Properties predicted by machine learning for real and hypothetical materials

Tb2Re4Mo9Pt15 in C2/m was studied in ML-DFT (r2SCAN), where its elastic stiffness constant C66 equals 134.0 GPa. Within ML-DFT (r2SCAN), La2RhPt3Si4 in P-4m2 is found to have an elastic stiffness constant C66 of 33.8 GPa. Within ML-DFT (r2SCAN), orthorhombic NaCuZrS3 in Cmcm is found to have an elastic stiffness constant C66 of 25.5 GPa. monoclinic Bi6PtSe5 in C2/m was studied in ML-DFT (r2SCAN), where its elastic stiffness constant C66 equals 22.0 GPa. tetragonal La4Hf3Ga8Ge6 in P42/mmc was studied in ML-DFT (r2SCAN), where its elastic stiffness constant C66 equals 55.7 GPa. Within ML-DFT (r2SCAN), tetragonal TiV2O7 in I-4 is found to have an elastic stiffness constant C66 of 37.3 GPa. orthorhombic TiAgAl in Pbam was studied in ML-DFT (r2SCAN), where its elastic stiffness constant C66 equals 69.4 GPa. monoclinic Ag(SeSb3)2 in C2/c was studied in ML-r²SCAN+rVV10, where its elastic stiffness constant C66 equals 14.6 GPa. orthorhombic Fe15CoMoIr in Cmmm was studied in ML-DFT (r2SCAN), where its elastic stiffness constant C66 equals 86.6 GPa. tetragonal Sr3InSi4Pd7Rh in P-4m2 was studied in ML-DFT (r2SCAN), where its elastic stiffness constant C66 equals 22.8 GPa. Within ML-r²SCAN+rVV10 and r²SCAN, tetragonal RbBaCaH3S in P4/nmm is found to have an elastic stiffness constant C66 of 24.1 GPa. tetragonal Ba4Zn8CuAu7 in I4/mmm was studied in ML-DFT (r2SCAN), where its elastic stiffness constant C66 equals 5.3 GPa. orthorhombic CuInHfGe3 in Cmcm was studied in ML-DFT (r2SCAN), where its elastic stiffness constant C66 equals 46.9 GPa. orthorhombic PrPaO4 in Pbcm was studied in ML-DFT (r2SCAN), where its elastic stiffness constant C66 equals 58.8 GPa. Within ML-r²SCAN+rVV10, monoclinic C10H4O2S2 in C2/c is found to have an elastic stiffness constant C66 of 6.5 GPa. Within ML-DFT (r2SCAN), Ca3AlP3 in Cmce is found to have an elastic stiffness constant C66 of 30.4 GPa.